Estimates, from a fitted model

# ML-estimated melting point [K]; ML-estimated Debye temperature [K]; ML-estimated modulus of compression [GPa]; ML-estimated polycrystalline Young's modulus [GPa]
CuISe₃Sn₂ (No. 216), 796 160 28.7 34.5
Al₉Rh₈Tb₂₆, 1248 200 66 75
CoRu₂Sb (No. 139), 1613 340 219 223
Li₅₇N₁₃, 837 570 34.6 53
FeSb, 1295 320 84 144
AgH, 696 230 55 52
Cl₆Rb₃Tb, 1073 160 16.1 19.8
K₂Mn₃Mo₃N₇Na, 1450 390 87 132
Rb₁.₅₆Cs₀.₄₄TeBr₆, 932 130 14.1 17.5
Mn₅Sb₆, 1127 230 33.2 75
F₃Li₁₀NO₆S₄Si₁₈, 1177 480 57 88
Cs3Ta2AsSe12, 940 140 17.1 23.1
CaPb, 1266 160 34.5 41.2
Ru₈Tb₂₆Tl₉, 1272 190 69 80
Cl₆K₃Yb, 998 200 18.5 24.5
Cu3SbBr3 (Pm-3m), 734 170 30.4 32.8
Ba3Au2, 979 110 23.9 22.8
Sc2CBr2, 1463 310 45.6 69
Mo₂₁Rb₅Se₂₃ (No. 176), 1298 190 31.9 45.0
Cl₂Nd₂O₄Si, 1672 370 94 112
SrGa2Pd2, 1237 220 80 74
FeO₄Tb₂ (No. 227), 2099 380 145 145
Nb₃.₄₅Pt₀.₅₅, 2129 320 212 203
Fe8Hg3Te3S18, 1048 250 46.4 60